Estimated by a model fitted to DFT

Within ML-estimated r2SCAN+rVV10, a film of Ac (100) on AgI (100) (remark: this method failed a lab check: work of separation) is found to have a work of separation of 1.57 J/m². Within ML-estimated r2SCAN+rVV10, a film of ZrRu (110) on TaTe$_{4}$ (100) is found to have a work of separation of 1.74 J/m².